Estimates for ideal, clean interfaces

Compound, Method, Work of separation [J/m²]
NiTe2(0001)/Hf2Te(100) interface, ML-r²SCAN+rVV10, 1.4
Pm-3m HoTl(110) on I4/m Ti5Te4(110), ML-r²SCAN+rVV10, 1.2